Output of a DFT surrogate for real and hypothetical materials (not first-principles results).

the AgPtSnS2(130) surface (Cmc21, no. 36) was studied in ML-RPBE, where its RPBE Ead(CH3) equals 0.63 eV.

Within ML-RPBE, the Rh4Zn2GaAl(112) surface (P4/mmm, no. 123) is found to have a H adsorption energy (RPBE) of -0.40 eV.

The (100) surface of MoN (Fm-3m) was studied in ML-RPBE, where its Cl adsorption energy (RPBE) equals -1.21 eV.

Within an ML model of the study of adsorption in HSE06 (starting from r2SCAN's structures), the Sr2Ir3O9(110) surface (I23, no. 197) is found to have a H adsorption energy (HSE06) of -1.54 eV.